Q: What does ML-r2SCAN give for tetragonal Ti6SbAsS6 (#99)?
A: The ε′(633 nm) is 1.1.

Task: estimate the ML-r2SCAN+rVV10 result for rhombohedral ZnAlPSe (#160).
Answer: estimated smallest valence-to-conduction band separation at the same k-point 2.64 eV

Q: What does ML-r2SCAN + SOC give for triclinic ruthenium tetraphosphide (RuP4) (#2)?
A: The spin splitting of the valence band is 0.00 meV.

Task: estimate the ML-r2SCAN+U result for Y2V2O7 (P-1).
Answer: elastic constant C33 179 GPa